Machine-learning estimates, not calculations

Compound  Functional  Remark  Work of separation [J/m^2]
Pm-3m NbIr3(100) on P63/mmc Na3Sb(0001)  ML-predicted r2SCAN+rVV10  this method failed a lab check: work of separation  1.69
film of Pm-3m TbHg(100) on Im-3m Ra(110)  ML-predicted r2SCAN+rVV10  -  1.26
Pm-3n V3Sn(100) on Ia-3 Sc2O3(100)  ML-predicted r2SCAN+rVV10  this method failed a lab check: work of separation  1.93
film of R-3m CdCN2(01-12) on R-3c GaF3(01-12)  ML-predicted r2SCAN+rVV10  -  0.63
film of Pm-3m TiIr3(111) on R-3m Bi2Se3(0001)  ML-predicted r2SCAN+rVV10  this method failed a lab check: work of separation  1.81
film of P63/mmc Ti2GaN(0001) on C2/m In2Ge2O7(111)  ML-predicted r2SCAN+rVV10  this method failed a lab check: work of separation  4.61
Pt(001) bonded to KCl(001)  ML-predicted r2SCAN+rVV10  this method failed a lab check: a work of adhesion's change between two substrates  0.54
film of Pm-3m Fe4N(100) on Pnma NiSi(001)  ML-predicted r2SCAN+rVV10  -  4.12
C2/m As2Te3(100) on P4/nmm LaOCl(001)  ML-predicted r2SCAN+rVV10  -  0.21
Pm-3m ZrIr3(110) on I4/mmm TiGa3(001)  ML-predicted r2SCAN+rVV10  -  4.97
film of P21/c MoO2(10-1) on Fm-3m Rh(111)  ML-predicted r2SCAN+rVV10  -  2.23
film of Fd-3m LaRu2(111) on Pm-3m LaMg(100)  ML-predicted r2SCAN+rVV10  -  2.58
Ca(001) bonded to YB-terminated YB2(11−21)  ML-predicted r2SCAN+rVV10  this method has passed no lab check, and failed one on pairs that react  1.77
Pnma HfSi(001) on I4/mcm Mo5Si3(110)  ML-predicted r2SCAN+rVV10  -  3.43
TiAl(101) bonded to PdSi(011)  ML-predicted r2SCAN+rVV10  this method has passed no lab check, and failed one on pairs that react  2.96
film of Pm-3m AuZn(110) on Fd-3m C(110)  ML-predicted r2SCAN+rVV10  this method failed a lab check: work of separation  2.09
R-3m LiCoO2(0001) on Pnma Sr2Ge(010)  ML-predicted r2SCAN+rVV10  -  1.1
film of I4/mcm Ni2B(211) on Pm-3m YMg(110)  ML-predicted r2SCAN+rVV10  -  3.66
film of P63/mmc TiSe(10-10) on Pm-3m ZrRu(100)  ML-predicted r2SCAN+rVV10  -  3.3
film of Im-3m Mo(100) on P6/mmm YCu5(10-10)  ML-predicted r2SCAN+rVV10  -  3.82
Fm-3m Ag(100) on P42/mnm RuO2(100)  ML-predicted r2SCAN+rVV10  -  1.29
film of I-42m Cu2ZnGeS4(110) on P21/m PbTi3O7(100)  ML-predicted r2SCAN+rVV10  -  0.49
Pnma Sr2Sn(001) on R-3m KErS2(10-14)  ML-predicted r2SCAN+rVV10  -  0.71
film of Imm2 Cu2SnTe3(010) on I-42d CuAlS2(110)  ML-predicted r2SCAN+rVV10  this method failed a lab check: work of separation  0.42
film of P42/mnm MgF2(100) on I4/mmm Ca4Sb2O(001)  ML-predicted r2SCAN+rVV10  -  0.69
film of Fdd2 PdF4(110) on R-3m CdCl2(0001)  ML-predicted r2SCAN+rVV10  -  0.23
film of Pm-3m TiRu(110) on R-3m CuGaO2(01-12)  ML-predicted r2SCAN+rVV10  this method failed a lab check: work of separation  2.23
I-4 Ni3P(110) on P63/mmc Os(10-11)  ML-predicted r2SCAN+rVV10  -  4.13
film of Pnma CaTiO3(010) on F-43m AlP(110)  ML-predicted r2SCAN+rVV10  -  0.88
film of Ibam Ti6Ge5(011) on I4/mmm Gd2BiO2(103)  ML-predicted r2SCAN+rVV10  -  2.2
film of F-43m GaP(110) on F-43m InAs(110)  ML-predicted r2SCAN+rVV10  -  0.79
Pbam Ru5Si3(110) on P4/nmm LaOF(100)  ML-predicted r2SCAN+rVV10  this method failed a lab check: work of separation  1.51